Estimated by a model fitted to DFT

Formula; Theory; Remark; W_sep [J m⁻²]
Na(110)/MoSi-ended A15-type Mo3Si(001); ML-r2SCAN+rVV10; this method has passed no lab check, and failed one on pairs that react; 1.5
NiSb2(110)/Be(0001); ML-r2SCAN+rVV10; -; 2.1
Sb(0001)/caesium chloride-type RuSi(110); ML-r2SCAN+rVV10; this method has passed no lab check, and failed one on pairs that react; 1.1
Mo(110)/Bi(01-12); ML-r2SCAN+rVV10; -; 2.7
I-42m Cu2ZnSiTe4(001) on I4/m Ba2CaWO6(110); ML-r2SCAN+rVV10; -; 1
NbC(100)/KO(110); ML-r2SCAN+rVV10; this method failed a lab check: work of separation; 0.8
PbS(111)/GaGeTe(0001); ML-r2SCAN+rVV10; -; 0.3
Cu3Au(100)/TaON(100); ML-r2SCAN+rVV10; this method failed a lab check: work of separation; 1.6